Predictions of a model fitted to DFT for real and hypothetical materials (not calculations):

ML-r²SCAN+rVV10 with HSE06 band edges gives interstitial Na in NaSbS2 in Pnma (in the growth that favours it most) (remark: further charges may be stable) a defect formation enthalpy with the Fermi energy at midgap of 1.0 eV.